Machine-learning estimates, not calculations

Task: estimate the ML-r²SCAN+rVV10 result for Cu3Au-type VIr3 (110) grown on cubic LaPt2 (111).
Answer: work of separation 4.11 J/m²

Task: estimate the ML-r²SCAN+rVV10 result for rhombohedral Ge4As2Te7 (0001) grown on SnSe (100) (Pnma).
Answer: work of separation 0.33 J/m²

Task: estimate the ML-r²SCAN+rVV10 result for tetragonal Ta5Si3 (110) grown on rhombohedral LiCoO2 (0001) (remark: this method failed a lab check: work of separation).
Answer: work of separation 1.79 J/m²

Task: estimate the ML-r²SCAN+rVV10 result for tetragonal ZrAl3 (001) grown on TiSi2 (111) (Fddd).
Answer: work of separation 2.39 J/m²

Task: estimate the ML-r²SCAN+rVV10 result for Fm-3m Yb(100) on P63/mmc Cr2AlC(0001).
Answer: work of separation 2.41 J/m²

Task: estimate the ML-r²SCAN+rVV10 result for benitoite-type BaTiSi3O9 (0001) grown on α-CaF2 (111).
Answer: work of separation 1.09 J/m²

Task: estimate the ML-r²SCAN+rVV10 result for cubic BP (111)A grown on orthorhombic AlInN2 (010) [wurtzite (10-10)].
Answer: work of separation 3.36 J/m²

Task: estimate the ML-r²SCAN+rVV10 result for Cmcm ZrGe2(010) on R-3m BaTiF6(10-10) (remark: this method failed a lab check: work of separation).
Answer: work of separation 0.91 J/m²

Q: What does ML-r²SCAN+rVV10 give for cubic YZn (100) grown on monoclinic TiS3 (001) (remark: this method failed a lab check: work of separation)?
A: The work of separation is 2.95 J/m².

Q: What does ML-r²SCAN+rVV10 give for orthorhombic PtGe2 (010) grown on orthorhombic LaYO3 (110) (remark: this method failed a lab check: work of separation)?
A: The work of separation is 1.06 J/m².

Q: What does ML-r²SCAN+rVV10 give for hexagonal Cr2AlC (0001) grown on hexagonal Hf3Al3C5 (0001)?
A: The work of separation is 3.76 J/m².

Q: What does ML-r²SCAN+rVV10 give for the TaN-terminated ε-Fe2N-structured Ta2N (−12−11)/Au (111) interface (remark: this method has passed no lab check, and failed one on pairs that react)?
A: The work of separation is 3.11 J/m².

Q: What does ML-r²SCAN+rVV10 give for NiAs-type RhTe (10-11) grown on SnSe (100) (Pnma) (remark: this method failed a lab check: work of separation)?
A: The work of separation is 0.45 J/m².

Q: What does ML-r²SCAN+rVV10 give for cubic BaZrO3 (110) grown on rhombohedral CuAlO2 (01-12)?
A: The work of separation is 1.5 J/m².

Task: estimate the ML-r²SCAN+rVV10 result for rhombohedral TlBiTe2 (01-12) grown on rhombohedral MgB9N (0001).
Answer: work of separation 1.06 J/m²

Task: estimate the ML-r²SCAN+rVV10 result for face-centered cubic Pt (110) grown on tetragonal CuInS2 (101) (remark: this method failed a lab check: work of separation).
Answer: work of separation 2.25 J/m²